# Values estimated by a neural network for real and hypothetical materials

We ran ML-r2SCAN+rVV10 on cubic Sr₃SnO(100) on a cubic lanthanum antimonide (100) substrate (remark: this method failed a lab check) and found that its separation work is 1.05 J m-2.
When MAX-phase Ti₂AlN(0001) on a tetragonal copper zinc germanium selenide (001) substrate is calculated with ML-r2SCAN+rVV10 (remark: this method failed a lab check), the separation work is 3.27 J m-2.